# Machine-learning estimates for real and hypothetical materials (not simulated directly)

At the ML-DFT-HSE06 level, S-site Cl (Cl_{S}) in tetragonal BiGa2S4 (#126) (remark: further charges may be stable) shows a (1+/0) defect level above the top of the valence band of 2.3 eV.
At the ML-r²SCAN with HSE06 band edges level, a missing Te atom (v_{Te}) in monoclinic ordered Y2Te0.5S2.5 (#12) (remark: further charges may be stable) shows a (1+/0) defect level above the top of the valence band of 1.0 eV.
At the ML-DFT-HSE06 level, a missing O atom (v_{O}) in rhombohedral Sr7Sn(BO3)6 (#148) (remark: further charges may be stable) shows a (1+/0) defect level above the top of the valence band of 3.2 eV.
At the ML-r²SCAN with HSE06 band edges level, Hf-site Nb (Nb_{Hf}) in tetragonal Hf2ON2 (#139) (remark: further charges may be stable) shows a (1+/0) defect level above the top of the valence band of 2.5 eV.
At the ML-r²SCAN+rVV10 with HSE06 band edges level, Al on Zn's site in AgCuZnSnSe4 (I-4) (remark: further charges may be stable) shows a (1+/0) defect level above the top of the valence band of 0.7 eV.
At the ML-r²SCAN with HSE06 band edges level, Sb-site Se (Se_{Sb}) in triclinic LaTaRh2Sb2 (#2) (remark: further charges may be stable) shows a (1+/0) defect level above the top of the valence band of 1.0 eV.
At the ML-DD-RSH-CAM level, a missing Cl atom (v_{Cl}) in monoclinic AlGaGeCl2O4 (#4) (remark: further charges may be stable) shows a (1+/0) defect level above the top of the valence band of 5.7 eV.
At the ML-r²SCAN+rVV10 with HSE06 band edges level, a missing S atom (v_{S}) in orthorhombic Fr2CoS2 (#22) (remark: further charges may be stable) shows a (1+/0) defect level above the top of the valence band of 1.1 eV.
At the ML-r²SCAN with HSE06 band edges level, a Li interstitial defect (Li_{i}) in orthorhombic ZnSn2O5 (#63) (remark: further charges may be stable) shows a (1+/0) defect level above the top of the valence band of 2.8 eV.
At the ML-DD-RSH-CAM level, Mg-site Al (Al_{Mg}) in trigonal calcium magnesium nitride (CaMg2N2) (#164) (remark: further charges may be stable) shows a (1+/0) defect level above the top of the valence band of 3.8 eV.
At the ML-DD-RSH-CAM level, the Cu self-interstitial (Cu_{i}) in orthorhombic Sc16CrIn8Cu7S32 (#63) (remark: further charges may be stable) shows a (1+/0) defect level above the top of the valence band of 1.4 eV.
According to ML-r²SCAN with HSE06 band edges, a missing O atom (v_{O}) in triclinic SiZr3O8 (#1) (remark: further charges may be stable) has a (1+/0) defect level above the top of the valence band of 4.3 eV.